Predictions of a model fitted to DFT (not first-principles results).

cubic AuMgCuZn in F4̄3m by ML-r2SCAN meta-GGA => bulk over shear modulus 3.72
Hf₅Si₃/Ga₂AsP(110) interface by ML-r2SCAN with HSE06 band edges (remark: this method failed a lab check) => hole barrier 0.88 eV
trigonal cesium zirconium bromide (Cs₂ZrBr₆) in P3̄1m by ML-r2SCAN+rVV10 => cohesive energy 3.67 eV/atom
La14Al3Cu8H42Pd4Pt7 in Pmm2 by ML-r2SCAN meta-GGA => daylight through a 10 nm film 46.2 %